These calculated values have been blurred a little, so none is exact

4H-SiC in P63mc, C_Si substitutional defect next to C substituting for Si by approximate HSE06 → charge-neutral pair binding energy 0.36 eV
monoclinic HfO2, W at a site normally held by Hf and the S_O substitutional defect on neighbouring sites by approximate HSE06 (remark: a level of S_O–W_Hf may be missing) → complex binding energy, S_O(0) + W_Hf(-1) → S_O–W_Hf(-1) 1.16 eV
wurtzite GaN, Ge on Ga's site next to interstitial F by approximate HSE06 (remark: F_i can rearrange into a lower defect) → pair binding energy at total charge +2 -0.75 eV
diamond cubic Si in Fd-3m, sulfur at a silicon site next to a Sn_Si substitution by approximate HSE06 → binding energy in the neutral charge state 0.18 eV